Learned estimates of DFT results (not first-principles results):

ML-r2SCAN run on Rh2SnS5 (space group Pbam) finished: elastic constant (C66) = 38.0 GPa
ML-r2SCAN+U run on BaZnSiO4 (space group Pnma) finished: elastic constant (C66) = 28.4 GPa
ML-r2SCAN+rVV10 run on ScS₃ (space group Cmcm, orthorhombic) finished: elastic constant (C66) = 13.8 GPa
ML-r2SCAN run on diniobium pentoxide (Nb₂O₅) (space group Pmmn, orthorhombic) finished: elastic constant (C66) = 40.1 GPa
ML-r2SCAN+rVV10 run on C₇H₇ClCoN₂O₄ (space group C2/c, monoclinic) finished: elastic constant (C66) = 10.2 GPa
ML-r2SCAN run on Mo₂Ni₂Cu₂InGa (space group P-4m2, tetragonal) finished: elastic constant (C66) = 48.4 GPa
ML-r2SCAN+U+rVV10 run on YOI₃ (space group C2/m, monoclinic) finished: elastic constant (C66) = 9.0 GPa
ML-r2SCAN run on CsScO₂ (space group Pbca, orthorhombic) finished: elastic constant (C66) = 21.5 GPa
ML-r2SCAN run on La₂MnAu₄Nb₃ (space group P-4m2, tetragonal) finished: elastic constant (C66) = 33.9 GPa
ML-r2SCAN run on gadolinium dioxycarbonate (Gd₂O₂(CO₃)) (space group Cmcm, orthorhombic) finished: elastic constant (C66) = 44.8 GPa
ML-r2SCAN run on ZrCuGe (space group Pnma, orthorhombic) finished: elastic constant (C66) = 100.8 GPa
ML-r2SCAN+rVV10 run on ScCu₂O₂Se₆ (space group Cc, monoclinic) finished: elastic constant (C66) = 15.8 GPa
ML-r2SCAN+rVV10 run on AgZn₂AlTe₄ (space group I-42m, tetragonal) finished: elastic constant (C66) = 28.8 GPa
ML-r2SCAN run on SmCuSb₂ (space group P4/nmm, tetragonal) finished: elastic constant (C66) = 47.4 GPa
ML-r2SCAN+rVV10 run on La4AlTe3 (space group Cmmm) finished: elastic constant (C66) = 17.4 GPa
ML-r2SCAN run on Sc₃AgIn₂ (space group P4/mmm, tetragonal) finished: elastic constant (C66) = 52.2 GPa